| Crystal | Symmetry | Functional | Remark | Highest zone-center phonon frequency [cm-1] |
|---|---|---|---|---|
| MgBrO3F | P-1 | ML-r²SCAN | without LO-TO splitting | 891 |